Estimates, from a fitted model

# ML-estimated formation energy [eV/atom]; ML-estimated Debye characteristic temperature [kelvin]; ML-estimated bulk modulus B [gigapascals]; ML-estimated thermal conductivity [W/m·K]; ML-estimated hardness [gigapascals]
MgH6SeO7: -1.32, 418, 36, 1.57, 1.65
Ba₂CBr (No. 166): -1.14, 166, 29, 1.05, 1.54
Ga2(GeN2)3: -0.39, 581, 170, 24.0, 17.0
Tl2Zn3O6: -1.28, 301, 140, 6.2, 4.32
YHO₂: -2.92, 473, 100, 4.89, 5.1
Mo₂Sr₃O₉: -2.74, 347, 72, 2.05, 4.25
CsH₂NO₃: -0.88, 186, 16, 0.86, 0.88
PrO₁₃: -0.45, 237, 18, 1.47, 1.98
NdN₅O₁₄: -0.71, 265, 23, 1.56, 1.39
tin ditelluride (SnTe₂) (No. 122): -0.21, 147, 20, 1.48, 1.12
Ba3DyCoO6 (R-3c): -2.85, 316, 110, 1.25, 6.8
iron monoantimonide (FeSb): -0.08, 315, 80, 5.6, 4.76
OsAg₃: 0.38, 240, 150, 28.4, 2.12
scandium arsenate (ScAsO₄) (No. 141): -2.58, 583, 170, 9.8, 8.4
AuSr₂: -0.53, 146, 26, 13.8, 1.01
PbCu₂O₄: -0.84, 305, 130, 2.83, 4.69